1. In3Ru on amorphous Al2O3 with 7 O/nm² between them: ML-r²SCAN (remark: a learned potential made the glass; this method failed a lab check) effective work function 4.86 eV
2. ZnPtF6 (01-12) deposited on NdBO3 (011): ML-r2SCAN+rVV10 with HSE06 band edges (remark: 4f levels left out) valence offset (film less substrate) -2.49 eV
3. Cr2KSe4 (P2/m): ML-r²SCAN estimated band gap 0.00 eV
4. InSe (0001) [P-6m2] deposited on BaAl2O4 (0001): ML-r2SCAN+rVV10 with HSE06 band edges valence offset (film less substrate) 1.02 eV
5. BiPSn4Te4 (Cm), (201) slab: ML-r²SCAN surface energy 0.22 J/m²
6. Au (100)–monolayer PtTe2 interface: ML-r2SCAN+rVV10 unrelaxed work of separation 1.06 J/m²
7. Ca2ZnWN4 (Pmn21): ML-r²SCAN static permittivity 11.4
8. double-layer Pd3Se4: ML-r2SCAN+rVV10 (remark: this method failed a lab check) work of separation 0.539 J/m²
9. Ga4S3 (Pnnm), S migration by the interstitial mechanism, path: the easiest: ML-HSE06 on a learned potential's paths migration barrier 0.93 eV
10. C8Hf7Ta (Fm-3m): ML-r²SCAN shear modulus 210 GPa
11. AlGaSb2 (001)/TaRu interface: ML-r²SCAN interface energy 0.33 J/m²
12. Au solute in Cu at 850 K: ML-r²SCAN free energy of segregation to grain boundaries -0.32 eV
13. amorphous Hf0.9Si0.1O1.45N0.36/monolayer MoS2: ML-r2SCAN with hybrid band edges (remark: a learned potential made the glass; this method failed a lab check) electron barrier 2.08 eV
14. C3Cr3NV (P-6m2): ML-r²SCAN energy of formation -0.27 eV per atom
15. CSSc2 (R-3m): ML-r²SCAN shear modulus 98 GPa
16. cubic CuI (110) grown on YSe (100): ML-r2SCAN+rVV10 (remark: this method failed a lab check) work of separation 0.84 J/m²